- Ga2Au5Ag (R-3, No. 148): ML-r²SCAN E_f -0.08 eV per atom
- AlGa2Ta (P6222, No. 180): ML-r²SCAN E_f -0.20 eV per atom
- Zn9Al4CaBa2 (R3m, No. 160): ML-r2SCAN+rVV10 E_f -0.23 eV per atom
- GeHf3 (Fm-3, No. 202): ML-r²SCAN E_f -0.35 eV per atom
- Ba2Sr6Sn3SbAu24 (P-3, No. 147): ML-r²SCAN E_f -0.59 eV per atom
- Ti9Nb3V3Mo (Pmn21): ML-r²SCAN E_f 0.03 eV per atom
- Ga3CrBe2Se2S6 (Pm, No. 6): ML-r²SCAN E_f -0.92 eV per atom
- Au2Bi2Zr9La3 (P-3m1, No. 164): ML-r²SCAN E_f -0.37 eV per atom
- Cr3MnO6 (P21, No. 4): ML-r2SCAN+U E_f -2.29 eV per atom
- Y2W3O12 (Pbcn): ML-r²SCAN E_f -2.85 eV per atom
- NbAgGeS3 (P21/m, No. 11): ML-r²SCAN E_f -0.66 eV per atom
- In4Cr4U4ThO24 (C2/c, No. 15): ML-r2SCAN+U+rVV10 E_f -2.81 eV per atom